The numbers that follow are not calculations or measurements: all are machine-learned estimates of what the specified method would give. Some random noise has been added.

When Ta at an interstitial site sitting between the PdSi film and the Si(110) surface (remark: an idealized interface) is treated with estimated r2SCAN, the dopant segregation energy (best interface site relative to the semiconductor interior, negative if the interface is preferred) is -2.2 eV.
Estimated HSE06 predicts the total complex binding energy (summed formation energies of the neutral constituents minus that of the neutral cluster) for a vacant site bordered by one Ga and two In in substitutional positions in germanium to be 2.7 eV.
Entry for the Sc-on-Sn substitution and a vacancy on the Sn sublattice on neighbouring sites in SnO: estimated HSE06 neutral-pair binding energy (positive when the pair is more stable than its separate neutral parts) = about 0.6 eV.
The estimated r2SCAN+rVV10 functional places the relaxed adhesion energy (work per area to split the interface, minimized over which surface keeps the impurity) for Ta(110) deposited over O impurities at 1.3e15 cm⁻² on Mn5Si3-type Ti5Si3(10-10) (remark: this method has passed no lab check, and failed one on pairs that react) at 2.0 J/m2.
